Neural-network predictions for real and hypothetical materials (not calculations)

We ran ML-r²SCAN on Pt on a H-terminated diamond(100) substrate and found that its specific interface energy γi is 1.9 J/m².
When CoAl on a GaAs(100) substrate is calculated with ML-r²SCAN, the specific interface energy γi is 1.4 J/m².